Neural-network predictions for known or invented materials (not calculations).

We ran ML-r2SCAN on Y3CuPd2 (space group P-3m1) and found that its E_form is -0.7 eV/atom.
We ran ML-r2SCAN on MgGe2 (space group P-3m1) and found that its E_form is 0.0 eV/atom.
When V2Ru3Si (space group P6122) is calculated with ML-r2SCAN, the E_form is -0.4 eV/atom.
We ran ML-r²SCAN+U on Zn3NO3 (space group C2/m) and found that its E_form is -1.2 eV/atom.